Rough figures, taken from calculations and perturbed at random

With approximate DFT-HSE06, we obtain for the (Cl<sub>O</sub>–Cl<sub>O</sub>) defect complex in beta-gallium oxide in C2/m a binding energy of the complex ((Cl<sub>O</sub>-Cl<sub>O</sub>)<sup>2+</sup> from Cl<sub>O</sub><sup>+</sup> + Cl<sub>O</sub><sup>+</sup>, energy cost of separating the pair) of -0.11 eV.
With approximate DFT-HSE06, we obtain for P on C's site next to a vacancy of C in 4H-SiC in P63mc a binding energy of the complex (neutral defects, energy cost of separating the pair) of 2.02 eV.
Calculations on the (Mg<sub>Hf</sub>–F<sub>O</sub>) defect complex in HfO<sub>2</sub> (hafnium oxide) in Pca2<sub>1</sub> with approximate DFT-HSE06 (remark: the host may rearrange around F_O–Mg_Hf(+2); a lower state of F_O–Mg_Hf(+2) may be missing; the host may rearrange around Mg_Hf(+1)) yield a binding energy of the complex ((F<sub>O</sub>-Mg<sub>Hf</sub>)<sup>2+</sup> from F<sub>O</sub><sup>+</sup> + Mg<sub>Hf</sub><sup>+</sup>, energy cost of separating the pair) of 0.14 eV.
Calculations on the (O<sub>i</sub>–H<sub>i</sub>) defect complex in InGaZnO<sub>4</sub> (IGZO) in P2/m (alloy in an ordered configuration) with approximate DFT-HSE06 yield a binding energy of the complex (neutral defects, energy cost of separating the pair) of 1.52 eV.
Calculations on the (Zn<sub>Al</sub>–C<sub>N</sub>) defect complex in AlN (aluminum nitride) with approximate DFT-HSE06 (remark: C_N–Zn_Al(+3) has rearranged away from the named sites) yield a binding energy of the complex ((C<sub>N</sub>-Zn<sub>Al</sub>)<sup>3+</sup> from C<sub>N</sub><sup>3+</sup> + Zn<sub>Al</sub><sup>0</sup>, energy cost of separating the pair) of 3.09 eV.
Calculations on the (Va<sub>Be</sub>–Li<sub>Be</sub>) defect complex in wurtzite beryllium oxide in P6<sub>3</sub>mc with approximate DFT-HSE06 (remark: Li_Be–v_Be can rearrange into a lower defect) yield a binding energy of the complex ((Li<sub>Be</sub>-Va<sub>Be</sub>)<sup>2-</sup> from Li<sub>Be</sub><sup>-</sup> + Va<sub>Be</sub><sup>-</sup>, energy cost of separating the pair) of -0.47 eV.
With approximate DFT-HSE06, we obtain for the (H<sub>i</sub>–C<sub>O</sub>) defect complex in alpha-alumina a binding energy of the complex ((C<sub>O</sub>-H<sub>i</sub>)<sup>-</sup> from C<sub>O</sub><sup>2-</sup> + H<sub>i</sub><sup>+</sup>, energy cost of separating the pair) of 3.92 eV.
With approximate DFT-HSE06, we obtain for the (H<sub>i</sub>–Sb<sub>Si</sub>) defect complex in Si (silicon) a binding energy of the complex (Fermi energy at the valence band edge, energy cost of separating the pair) of -1 eV.
With approximate DFT-HSE06, we obtain for F on O's site next to a vacancy of O in HfZrO4 in Pc (an ordered alloy) a binding energy of the complex (Fermi energy at mid-gap, energy cost of separating the pair) of -0.27 eV.
Calculations on N on Ge's site next to Sn on Ge's site in diamond-cubic Ge in Fd-3m with approximate DFT-HSE06 yield a binding energy of the complex ((N<sub>Ge</sub>-Sn<sub>Ge</sub>)<sup>-</sup> from N<sub>Ge</sub><sup>-</sup> + Sn<sub>Ge</sub><sup>0</sup>, energy cost of separating the pair) of 0.37 eV.
With approximate DFT-HSE06, we obtain for Se on S's site next to a vacancy of Mo in 2H-MoS2 in P63/mmc (remark: Se_S–v_Mo(-3) may not be converged; v_Mo(-3) may not be converged) a binding energy of the complex ((Se<sub>S</sub>-Va<sub>Mo</sub>)<sup>3-</sup> from Se<sub>S</sub><sup>0</sup> + Va<sub>Mo</sub><sup>3-</sup>, energy cost of separating the pair) of 0.18 eV.
With approximate DFT-HSE06, we obtain for the (Va<sub>N</sub>–Sn<sub>Ga</sub>) defect complex in GaN (gallium nitride) a binding energy of the complex ((Sn<sub>Ga</sub>-Va<sub>N</sub>)<sup>2+</sup> from Sn<sub>Ga</sub><sup>+</sup> + Va<sub>N</sub><sup>+</sup>, energy cost of separating the pair) of 0.28 eV.